CeThO4 (I41/amd, #141), evaluated at temperature T = 300 K by ML-r2SCAN+U → heat-capacity-weighted anharmonic phonon linewidth as a percentage of frequency 2.37
U3Al4As4 (Immm, #71) by ML-DFT (r2SCAN) → magnitude of the spin polarization at the Fermi level 2.1 %
hexagonal YGa2(0001)/As2Te(0001) [P-3m1] interface by ML-r2SCAN+rVV10 → work function of YGa2 minus that of As2Te -1.05 eV
BaSnGe (P63/mmc) by ML-DFT (r2SCAN) → imaginary part of the relative permittivity at 633 nm 16.5
Rb2SnHfO4 (C2/c, #15) by ML-r2SCAN + SOC → magnitude of the conduction-band spin splitting 0.0 meV
Tm2CaAl4O10 (P21/c, #14), evaluated at temperature T = 300 K by ML-DFT (r2SCAN) → κL at 100 nm grain size 2.54 W/m-K
Al0.625Ga0.375As0.5Sb0.5/InxAl1−xAs (x = 0.25) on InP(001) by ML-HSE06 + SOC → predicted Eg(Al0.625Ga0.375As0.5Sb0.5) 1.54 eV
CoIr4Ga3 (I4/mmm, #139) by ML-DFT (r2SCAN) → bulk modulus 254 GPa
Np3Se (P42/n) by ML-DFT (r2SCAN) → product of bulk resistivity and mean free path (ρ0λ) along the optimal axis 28.0 ×10⁻¹⁶ Ω m²
P14H14MnN10 (P21/c) by ML-r2SCAN+rVV10 → V/N 12.4 Å3/atom
Cu4Ag6P10Se5 (I4/mmm) by ML-DFT (r2SCAN) → average interband dielectric loss factor ε″ over the 800–2500 nm band 10.4
Y2PtGa (P21/m, #11) by ML-DFT (r2SCAN) → absorption cross section per unit volume of a small sphere in water from 700 to 1350 nm 5.52 μm²/μm³